Estimated by a model fitted to DFT

With estimated HSE06, we obtain for a complex of a vacancy on the O sublattice and a C-on-O substitution in antiferrodistortive strontium titanium trioxide a binding energy of the complex (isolated defects minus complex) for C(O) (q = +6) + V(O) (q = +2) ⇌ (C(O)-V(O)) (q = +8) of -0.16 eV.
Calculations on a complex of a Mo-on-Ga substitution and a Cl-on-O substitution in beta-gallium sesquioxide in C2/m with ML-predicted HSE06 yield a binding energy of the complex (isolated defects minus complex) for Fermi level at the host's own trapped hole's level of -1.36 eV.
Calculations on a complex of interstitial O and an interstitial Fe atom in bixbyite diindium trioxide with ML-HSE06 yield a binding energy of the complex (isolated defects minus complex) for Fermi level at the conduction band minimum of 1.38 eV.
Calculations on a complex of an interstitial K atom and Ag on a lattice site in diamond-cubic germanium in Fd-3m with ML-estimated HSE06 (remark: shallow levels aren't counted) yield a (1-/0) level relative to the valence band maximum of 0.33 eV.